Approximate values from a learned model

| crystal | space group | system | theory | remark | result |
|---|---|---|---|---|---|
| NaScO₂ | C2/c | at 300 kelvin | ML-r2SCAN | - | isotopically pure lattice thermal conductivity 8.3 W/(m K) |
| MgBe₂TeS₂ | Imm2 | - | ML-r²SCAN+rVV10 | - | energy of formation -1.07 eV/atom |
| glassy Hf₂₃S₄As₇₃ | - | - | ML-r²SCAN+rVV10 | a learned potential made the glass | density 7.37 g/cm³ |
| Cu₂TiTe₃ | Cc | Ti self-interstitial | ML-HSE06 | further charges may be stable | transition level above valence band (+1/0) 0.43 eV |